Values estimated by a neural network (not simulated directly)

CdZn$_3$Te$_4$ in R3m / ML-r2SCAN+rVV10 / mean lattice thermal conductivity with one isotope of each element at 300 K by the Boltzmann equation in r2SCAN: 6.5 W/(m K)
KTl$_4$InY$_4$Ge$_5$O$_{20}$ in P$\bar{4}$ / ML-HSE / electronic permittivity: 3.72
Al, Ag as a dilute alloying solute / ML-r²SCAN / heat of solution from its element: 0.21 eV
BeB$_3$As$_3$S in Pmn2$_1$, (120) surface / ML-r²SCAN / surface energy: 1.00 J/m²